{"compound": "lanthanum scandium carbide (LaSc3C3)", "space_group": "R3c, rhombohedral", "method": "ML-HSEsol", "high-frequency dielectric constant ε_∞": 13.8}
{"compound": "C2O2F6", "space_group": "C2, monoclinic", "system": "point defect Va_F", "method": "ML-r2SCAN with HSE06 band edges", "remark": "further charges may be stable", "donor level (0/+1) above E_v [eV]": 2.71}
{"compound": "In0.75Al0.25As0.3125P0.125Sb0.5625/Hg0.3125Mg0.6875Se0.25Te0.75 on Al0.0625Ga0.9375Sb(001)", "method": "ML-HSE06 with spin–orbit coupling", "remark": "this method failed a lab check", "CBO (second layer relative to the first layer) [eV]": 0.23}
{"compound": "intermetallic La6V10Zn5Rh9", "space_group": "I4/mmm, tetragonal", "method": "ML-r²SCAN", "enthalpy of formation [eV/atom]": -0.42}
{"compound": "In0.8125Ga0.1875As0.875Sb0.125/In0.125Al0.875As0.125Sb0.875 on GaSb(110)", "method": "ML-HSE06 with spin–orbit coupling", "remark": "this method failed a lab check", "CBO (second layer relative to the first layer) [eV]": 1.40}
{"compound": "Mg on top of Al2O3, with 4.5 interfacial O atoms per nm²", "method": "ML-r²SCAN", "remark": "a learned potential made the glass; this method failed a lab check", "eWF [eV]": 3.17}
{"compound": "Sr2YCu2AlO7", "space_group": "P-1, triclinic", "method": "ML-HSE06", "estimated bandgap [eV]": 3.17}
{"compound": "intermetallic Hf3InRu4", "space_group": "Im-3m, cubic", "method": "ML-r²SCAN", "bulk modulus K [GPa]": 207}
{"compound": "Ca3Y2Sb2As2 (010)", "space_group": "Cc, monoclinic", "system": "from the bulk band edges", "method": "ML-HSE06", "VBM depth below vacuum [eV]": 3.88}
{"compound": "YGe3N5", "space_group": "P2_12_12_1, orthorhombic", "system": "point defect N_Ge", "method": "ML-r2SCAN with HSE06 band edges", "remark": "further charges may be stable", "donor level (0/+1) above E_v [eV]": 2.12}
{"compound": "ordered Cd0.5Zn0.5Se", "space_group": "Pmn2_1, orthorhombic", "system": "point defect Cu_Zn", "method": "ML-DD-RSH-CAM", "remark": "further charges may be stable", "acceptor level (-1/0) above E_v [eV]": 1.25}
{"compound": "titanium niobium magnesium boride (Ti2NbMgB4)", "space_group": "P-6m2, hexagonal", "method": "ML-r²SCAN", "enthalpy of formation [eV/atom]": -0.76}
{"compound": "tin copper yttrium selenide (Sn3CuYSe7)", "space_group": "P6_3, hexagonal", "method": "ML-HSE06", "high-frequency dielectric constant ε_∞": 8.8}
{"compound": "rubidium yttrium holmium sulfide (Rb2YHoS4)", "space_group": "P4/ncc, tetragonal", "method": "ML-r2SCAN+rVV10", "hole effective mass m_h* [mₑ]": 0.98}
{"compound": "strontium germanide (Sr6Ge)", "space_group": "Cmmm, orthorhombic", "system": "(010) surface plane", "method": "ML-r²SCAN", "surface energy γ [J m-2]": 0.34}
{"compound": "Hf3Sc2Ta4Ge5", "space_group": "P3m1", "method": "ML-r²SCAN", "enthalpy of formation [eV/atom]": -0.64}
{"compound": "hafnium germanate", "space_group": "P2/m, monoclinic", "method": "ML-r²SCAN", "ε_s": 24.9}
{"compound": "intermetallic HfCo4Ru", "space_group": "F-43m, cubic", "method": "ML-r²SCAN", "ħω_p [eV]": 3.30}
{"compound": "KIn9As8Se2", "space_group": "I-4m2", "method": "ML-r2SCAN+rVV10", "enthalpy of formation [eV/atom]": -0.46}
{"compound": "FrPuF6", "space_group": "R-3", "method": "ML-r²SCAN", "estimated bandgap [eV]": 1.64}
{"compound": "cesium scandium selenide (CsScSe2)", "space_group": "R3m, rhombohedral", "method": "ML-r2SCAN+rVV10", "mean linear CTE at room temperature [ppm/°C]": 14.7}
{"compound": "tetragonal ZnAl2Te4(100) on top of cubic Si(110), lattice match 3", "method": "ML-r2SCAN+rVV10 with HSE06 band edges", "VBO (film relative to the substrate) [eV]": -0.34}
{"compound": "Nb4Ga4Co3NiRh4", "space_group": "I-4m2, tetragonal", "method": "ML-r²SCAN", "estimated bandgap [eV]": 0.00}
{"compound": "IrAs3O9", "space_group": "P6_3mc, hexagonal", "method": "ML-HSE06", "high-frequency dielectric constant ε_∞": 3.70}